Estimates, from a fitted model

Columns: ML-estimated melting point T_m [K]; ML-estimated formation enthalpy [eV/atom]; ML-estimated Young modulus [gigapascals]
P63/mmc YbCr2: 1400 0.07 93
CaI₃Na: 770 -1.70 20.1
ScSn₈Y₂: 1200 -0.55 71
CuGe3I6Br2: 460 -0.38 18.2
FeSb (iron monoantimonide): 1300 -0.08 144
Cl₈HfPd₂: 610 -1.28 20.9
Rb2IrC2Cl12: 430 -0.91 12.3
Cd₇F₅N₃: 1200 -1.11 100
Br₃LiMg: 760 -1.83 32.4
ZrCu2: 1300 -0.17 119
Eu₃.₃₁Ce₀.₆₉Bi₃: 1700 -1.13 56
Cl₅SiTl: 410 -1.37 14.7
Pmn2₁ CaO₇Sb₄: 1100 -1.82 49.9
P2S5: 550 -0.24 21.1
Ga₂Mn: 1100 -0.19 150
BBa₂InTe₅: 1100 -0.97 32.5